Cl12NiV2 (room temperature) — ML-estimated electronic dielectric constant: 4.9
The ML-estimated high-frequency relative permittivity associated with B11K6O22Rb5 is 2.29.
RT ML-estimated high-frequency dielectric constant of Ag3KS2 (C2/m, monoclinic): 6.9
Worth remembering: BiClSe has an ML-estimated high-frequency dielectric constant of 7.3.
The room-temperature ML-estimated dielectric constant ε_∞ of YMnAsS comes to 11.0.
Likewise, RbCd4Ga5Te12 possesses an ML-estimated ε_∞ of 7.2.